| Crystal | Space group | Theory | Estimated band gap [eV] |
|---|---|---|---|
| As5Ba2Sb3Se6Si | P-1 | ML-HSE06 | 1.48 |
| Co3SnMo6S13 | P212121 | ML-HSE06 | 0.97 |
| C9H13N3S5 | P21 | ML-HSE06 | 3.27 |
| niobium ruthenium tungsten sulfide NbRuW17S35 | P3m1 | ML-HSE06 | 0.43 |
| silver gold silicide Ag5Au3Si2 | Imma | ML-HSE06 | 0.00 |
| As2La2Mn3O14RaZn | Cm | ML-HSE06+D3 | 2.20 |
| C6H11As2O4P | C2221 | ML-HSE06 | 5.52 |
| calcium barium iron oxide CaBa14FeO16 | P-31m | ML-HSE06 | 2.54 |
| AlAsCsInTe2 | P2221 | ML-HSE06+D3 | 1.79 |
| FeSi6P4 | P1 | ML-HSE06+D3 | 1.47 |
| Ag16GaAl7B8O32 | I-4 | ML-HSE06 | 2.11 |
| manganese indium aluminum oxide MnInAlO4 | Imma | ML-HSE06 | 2.23 |
| gruzdevite (Cu6Hg3S12Sb4) | - | ML-HSE06 | 1.20 |
| KVN2 | C2/c | ML-HSE06 | 1.92 |
| ClF3H10O3Si12 | P-1 | ML-HSE06 | 3.16 |
| Rh17PN18 | P3m1 | ML-HSE06+D3 | 0.00 |
| AsBa2InO | I-4m2 | ML-HSE06 | 0.21 |
| cesium scandium bismuth sulfide CsSc3Bi2S8 | C2/m | ML-HSE06 with spin-orbit coupling | 2.10 |
| AgAlO2 (silver aluminum oxide) | P6/mmm | ML-HSE06 | 2.79 |
| thallium zirconium tungsten oxide Tl2ZrWO6 | Imma | ML-HSE06 | 2.23 |
| O16PSb3Tl4 | P1 | ML-DD-RSH-CAM | 2.45 |
| barium yttrium selenide Ba2Y2Se5 | Pna21 | ML-HSE06 | 2.39 |
| InO28PaTa3Y11 | P2 | ML-HSE06 | 5.08 |
| K6SSe4Ti | C2/c | ML-HSE06 | 2.72 |